Approximate values: calculated results with some random noise added.

Checked the approximate HSE06 with spin–orbit coupling hole barrier from the first layer into the second for the GaAs/AlAs0.6875P0.3125 heterojunction, coherently strained to (110)-oriented GaAs and got about 0.5 eV.
[approximate r²SCAN+rVV10 with HSE06 band edges] The electron barrier from the lower sheet into the upper for a vertical WSTe/MoTeSe heterostructure of monolayers is about 1.56 eV.
Within approximate r²SCAN+rVV10 with HSE06 band edges, the electron barrier for Al (001) on WO3 (001) (monoclinic tungsten trioxide structure) comes to about 0.43 eV.
With exchange and correlation described by approximate r²SCAN+rVV10, the work of separation for P21/c ZrO2(11-1) on P4/ncc Sr3SiO5(101) is 2.09 J/m².
The predicted segregation energy (from the interior of AlN) for Mn in place of Al or Ga at the interface of AlN on GaN(0001) (2.85×10¹⁴ per cm²) (remark: a nearly equal site gives another shift), using approximate HSE06, is 0.0 eV.
In the approximate r²SCAN description of a tin atom occupying a gallium lattice site complexed with an indium atom occupying a gallium lattice site in ZB gallium arsenide, the lowest energy found relative to the nearest pair (charge +1, 5.67 Å apart) is -0.10 eV.
Based on approximate HSE06, the metastable transition level below conduction band (-1/-2) for a vacancy on the titanium sublattice complexed with a niobium atom occupying a titanium lattice site in rutile titanium dioxide (P42/mnm) (remark: sensitive to the host's soft mode) is estimated at 1.6 eV.
In approximate HSE06, the metastable transition level below conduction band (0/-1) associated with a vacancy on the oxygen sublattice complexed with a gallium atom occupying a zirconium lattice site in monoclinic zirconium dioxide is 2.4 eV.
This section concerns Al in place of Ga or In at the interface of In0.25Ga0.75N on GaN(0001) (0.71×10¹⁴ per cm²), whose segregation energy (from the interior of GaN) in approximate r²SCAN is -0.07 eV.
Entry for a vertical PbI2/BiOI heterostructure of monolayers (remark: this method failed a lab check: barrier for holes): approximate r²SCAN+rVV10 with HSE06 band edges hole barrier from the lower sheet into the upper = 0.32 eV.
Entry for vacancy-mediated chlorine diffusion on the tellurium sublattice in ZnTe (zinc telluride) (F-43m, zinc-blende, +3 charge state) (remark: The guest and the vacancy have formal charges of one sign, so they may repel, and be kept together only by the definition; The lowest form's or the saddle's largest moves, in the smaller cell and then in HSE06, add up to over 0.8 Å, so HSE06's value is less sure): approximate r²SCAN migration barrier (in all three dimensions) = about 1.34 eV.
The valence offset (film less substrate) that approximate r²SCAN+rVV10 with HSE06 band edges assigns to the Bi2TeO6 (010) [Cmce]/SrZnF4 (001) [I41/a] heterointerface is 1.71 eV.
For a system consisting of a substitutional nitrogen atom complexed with a substitutional aluminum atom in cubic diamond (carbon), the approximate HSE06 binding energy (positive if they attract) (Al_C(-1) + N_C(0) → Al_C–N_C(-1)) is about 1.71 eV.
In approximate HSE06, the binding energy (positive if they attract) (between neutral defects) associated with a vacancy on the oxygen sublattice complexed with an aluminum atom occupying a silicon lattice site in sinoite (disilicon dinitride oxide) is 1.60 eV.
Approximate r²SCAN+rVV10 predicts the unrelaxed work of separation for monolayer ZrNCl on Td-MoTe2 to be 0.06 J/m².
This section concerns C in place of Si at the interface of GaP on Si(001) (1.69×10¹⁴ per cm²), whose shift of the band offsets (GaP less Si) in approximate HSE06 is about 0.03 eV.
If you need the transition level above valence band (-2/-3) for a vacancy on the silicon sublattice complexed with an oxygen-on-nitrogen antisite defect in Si2N2O (disilicon dinitride oxide) (Cmc21) (remark: O_N–v_Si(-3) may not be converged; O_N–v_Si can rearrange into a lower defect), approximate HSE06 gives 3.05 eV.
For the migration barrier (in all three dimensions) for Pd_i migration in Sc2O3 (scandia) (Ia-3, bixbyite, neutral), the approximate r²SCAN value is about 0.98 eV.
